{"formula": "V4PtAg", "sg": "Cmc21", "xc": "ML-DFT-r2SCAN", "spectral width of the indefinite-permittivity range [eV]": 0.00}
{"formula": "Sr9Mg9In7Ag3Pt3Au3", "sg": "P3m1", "xc": "ML-DFT-r2SCAN", "spectral width of the indefinite-permittivity range [eV]": 0.00}
{"formula": "Hf2RhSb2", "sg": "P4/mbm", "xc": "ML-DFT-r2SCAN", "spectral width of the indefinite-permittivity range [eV]": 0.00}
{"formula": "Ti3Ru3Pt2", "sg": "P2/m", "xc": "ML-DFT-r2SCAN", "spectral width of the indefinite-permittivity range [eV]": 0.00}
{"formula": "TiCr6S8", "sg": "P-3", "xc": "ML-DFT-r2SCAN", "spectral width of the indefinite-permittivity range [eV]": 0.00}
{"formula": "Sr6Ga3Pd2Au4", "sg": "C2/c", "xc": "ML-DFT-r2SCAN", "spectral width of the indefinite-permittivity range [eV]": 0.00}
{"formula": "Li2Cu2Ge", "sg": "C2/c", "xc": "ML-DFT-r2SCAN", "spectral width of the indefinite-permittivity range [eV]": 0.00}
{"formula": "Sr2YAl3", "sg": "R-3m", "xc": "ML-DFT-r2SCAN", "spectral width of the indefinite-permittivity range [eV]": 0.00}
{"formula": "Ba2La", "sg": "I4/mmm", "xc": "ML-DFT-r2SCAN", "spectral width of the indefinite-permittivity range [eV]": 0.00}
{"formula": "ZrCuAs2", "sg": "P4/nmm", "xc": "ML-DFT-r2SCAN", "spectral width of the indefinite-permittivity range [eV]": 0.00}
{"formula": "Ca2Co2Zn3", "sg": "C2/m", "xc": "ML-DFT-r2SCAN", "spectral width of the indefinite-permittivity range [eV]": 0.00}
{"formula": "Hf3V4TiN8", "sg": "R-3m", "xc": "ML-DFT-r2SCAN", "spectral width of the indefinite-permittivity range [eV]": 0.00}
{"formula": "Y8NGe3O3", "sg": "R-3m", "xc": "ML-DFT-r2SCAN", "spectral width of the indefinite-permittivity range [eV]": 0.00}
{"formula": "CrPd3Au2", "sg": "Cmmm", "xc": "ML-DFT-r2SCAN", "spectral width of the indefinite-permittivity range [eV]": 0.00}
{"formula": "YCu2Mn2O4Se2", "sg": "I4/mmm", "xc": "ML-r²SCAN+rVV10", "spectral width of the indefinite-permittivity range [eV]": 0.31}
{"formula": "La9Y2Ag24Sn", "sg": "I4mm", "xc": "ML-DFT-r2SCAN", "spectral width of the indefinite-permittivity range [eV]": 0.00}